Machine-learning estimates, not calculations

crystal & theory & remark & result \\
\hline
Rh(111)/PbWO$_{4}$(101) interface & estimated r2SCAN+rVV10 & this method failed a lab check: a work of adhesion's change between two substrates & work of interfacial separation per unit area 0.8 J/m² \\
Fd-3m MgCu2(111) on P4/nmm LaCuOSe(101) & estimated r2SCAN+rVV10 & this method failed a lab check: work of separation & interface separation energy 1.4 J/m² \\
Pt(100) [Fm$\bar{3}$m]/NaScO$_{2}$(0001) [R$\bar{3}$m] junction & estimated r2SCAN+rVV10 & this method failed a lab check: work of separation & interface separation energy 0.9 J/m² \\
DyH$_{2}$(111) [Fm$\bar{3}$m]/PbTe(100) [Fm$\bar{3}$m] junction & estimated r2SCAN+rVV10 & this method failed a lab check: work of separation & interface separation energy 0.9 J/m² \\
Fd-3m ZrW2(100) on Fd-3m HfW2(100) & estimated r2SCAN+rVV10 & - & interface separation energy 7.5 J/m² \\
YB$_{2}$(11$\bar{2}$0) [P6/mmm]/NbRu(111) [P4/mmm] junction & estimated r2SCAN+rVV10 & - & interface separation energy 3.9 J/m² \\
NiTe$_{2}$(0001) [P$\bar{3}$m1]/LiPb(11$\bar{2}$0) [R$\bar{3}$m] junction & estimated r2SCAN+rVV10 & - & interface separation energy 0.8 J/m² \\
Ir$_{4}$Si$_{5}$(001) [P2$_{1}$/m]/InP(100) [F$\bar{4}$3m] junction & estimated r2SCAN+rVV10 & this method failed a lab check: work of separation & interface separation energy 2.4 J/m² \\
P-3m1 Ni2In3(01-11) on Cc Cu2SiSe3(010) & estimated r2SCAN+rVV10 & this method failed a lab check: work of separation & interface separation energy 1.1 J/m² \\
ThNi$_{2}$(10$\bar{1}$1) [P6/mmm]/PrMg$_{2}$(110) [Fd$\bar{3}$m] junction & estimated r2SCAN+rVV10 & - & interface separation energy 2.5 J/m² \\
PdCoO$_{2}$(0001) [R$\bar{3}$m]/CuInTe$_{2}$(110) [I$\bar{4}$2d] junction & estimated r2SCAN+rVV10 & this method failed a lab check: work of separation & interface separation energy 2.5 J/m² \\
V(110)/MoO$_{2}$(010) interface & estimated r2SCAN+rVV10 & this method has passed no lab check, and failed one on pairs that react & work of interfacial separation per unit area 4.7 J/m² \\
Ti$_{5}$Se$_{4}$(110) [I4/m]/Cu$_{3}$Ge(100) [Pmmn] junction & estimated r2SCAN+rVV10 & - & interface separation energy 1.3 J/m² \\
CoSn(10$\bar{1}$0) [P6/mmm]/Pd$_{7}$Se$_{2}$(001) [P2$_{1}$/c] junction & estimated r2SCAN+rVV10 & - & interface separation energy 3.1 J/m² \\
Ta$_{2}$GaC(0001) [P6$_{3}$/mmc]/HfW$_{2}$(111) [Fd$\bar{3}$m] junction & estimated r2SCAN+rVV10 & - & interface separation energy 6.6 J/m² \\
TbZn(110) [Pm$\bar{3}$m]/SrSi$_{6}$N$_{8}$(100) [Imm2] junction & estimated r2SCAN+rVV10 & this method failed a lab check: work of separation & interface separation energy 2.5 J/m² \\